## amorphous Y37Se37Mg21La5 oxide
ML-HSE results
remark: a learned potential made the glass
predicted bandgap energy with band tails included: 4.74 eV